According to ML-r²SCAN with HSE06 band edges, the Zr6FeAl2/GaAs (100) contact (remark: this method failed a lab check) has an n-type Schottky barrier of 0.5 eV.

At the ML-r²SCAN with HSE06 band edges level, NbAl3 on AlAs(001) (remark: this method failed a lab check) shows an n-type Schottky barrier of 0.6 eV.

At the ML-r²SCAN with HSE06 band edges level, the PdZn/GaAs (100) contact (remark: this method failed a lab check) shows an n-type Schottky barrier of 0.7 eV.

According to ML-r²SCAN with HSE06 band edges, the TiCr2/ZnO (0001) contact (remark: this method failed a lab check) has an n-type Schottky barrier of -0.6 eV.